Predictions of a model fitted to DFT for materials that may not exist (not first-principles results).

| compound | symmetry | case | theory | remark | transition level above valence band (0/-1) [eV] |
|---|---|---|---|---|---|
| BaGe2As2 | P42mc | C_As defect | ML-HSE | further charges may be stable | 0.04 |
| NaCSO3F3 | R-3 | Ho on Na's site | ML-r2SCAN+rVV10 with HSE06 band edges | further charges may be stable; 4f levels left out | 6.88 |
| ZnIn2SnAs4 | I-42m | Zn on In's site | ML-HSE | further charges may be stable | 0.01 |
| ZnNb2S6 (zinc niobium sulfide) | P213 | Nb_i defect | ML-r2SCAN with HSE06 band edges | further charges may be stable | 1.30 |
| PdSO3 | P21/m | v_O defect | ML-r2SCAN+rVV10 with HSE06 band edges | further charges may be stable | 2.39 |
| ordered ZnTe0.5Se0.5 | P-4m2 | N_Te defect | ML-r2SCAN+rVV10 with HSE06 band edges | further charges may be stable | 0.04 |
| NaErO2 (sodium erbium oxide) | C2/c | N_O defect | ML-r2SCAN with HSE06 band edges | further charges may be stable; 4f levels left out | 2.54 |
| Ga8ZnBeSb8Se2 | P1 | Sb_Se defect | ML-r2SCAN+rVV10 with HSE06 band edges | further charges may be stable | 0.00 |
| ScBO3 | R-3c | Co on Sc's site | ML-r2SCAN with HSE06 band edges | further charges may be stable | 2.87 |
| AgV3O8 (silver vanadium oxide) | P-3m1 | Ni_Ag defect | ML-HSE | further charges may be stable | 2.32 |
| Cu2WO4 | P-1 | N on O's site | ML-HSE | further charges may be stable | 0.62 |
| Ba4CuMo2N6 | P2 | Rb on Ba's site | ML-HSE | further charges may be stable | 0.13 |